Estimated by a model fitted to DFT

| formula | functional | remark | work of separation [J m⁻²] |
|---|---|---|---|
| cubic rubidium iodide (100) covered by hexagonal niobium diboride (0001) | ML-r²SCAN+rVV10 | this method failed a lab check: work of separation | 0.5 |
| tetragonal diiron boride (101) covered by CsCl-type LiTl(100) | ML-r²SCAN+rVV10 | - | 2.2 |
| tetragonal barium titanate (100) covered by cubic TiW(100) [bcc (100)] | ML-r²SCAN+rVV10 | this method failed a lab check: work of separation | 2.9 |
| F-43m InAs(100) on P21/m HfS3(001) | ML-r²SCAN+rVV10 | - | 0.3 |
| orthorhombic titanium monosilicide (001) covered by hexagonal palladium silicide (0001) | ML-r²SCAN+rVV10 | - | 3 |
| CsCl-type LiTl(110) covered by antiperovskite Ti3AlN(110) | ML-r²SCAN+rVV10 | - | 2.2 |
| hexagonal ruthenium(10-10) covered by monoclinic titanium monoxide (201) | ML-r²SCAN+rVV10 | - | 4.1 |
| P63/mmc Ta2GaC(0001) on P63/mmc Ta4AlC3(0001) | ML-r²SCAN+rVV10 | - | 6.4 |
| Pm-3m Pd3Sn(111) on C2/c SnNb2O6(100) | ML-r²SCAN+rVV10 | this method failed a lab check: work of separation | 1.1 |
| cubic indium phosphide (110) covered by orthorhombic CaAg(010) | ML-r²SCAN+rVV10 | this method failed a lab check: work of separation | 1.5 |
| orthorhombic lanthanum yttrium oxide (110) covered by hexagonal niobium diselenide (0001) | ML-r²SCAN+rVV10 | this method failed a lab check: work of separation | 0.5 |
| tetragonal strontium disulfide (112) covered by L12 ThRh3(100) | ML-r²SCAN+rVV10 | this method failed a lab check: work of separation | 3.2 |
| calcium carbonate (10−14)–barium(110) interface | ML-r²SCAN+rVV10 | this method failed a lab check: a work of adhesion's change between two substrates | 0.5 |
| pyrochlore lutetium stannate (110) covered by orthorhombic gadolinium aluminate (001) | ML-r²SCAN+rVV10 | - | 1.4 |
| Pm-3n Mo3Ge(110) on Fm-3m Th(100) | ML-r²SCAN+rVV10 | - | 3.6 |
| cubic rubidium selenide (110) covered by tetragonal BST50(110) [perovskite (100)] | ML-r²SCAN+rVV10 | - | 0.6 |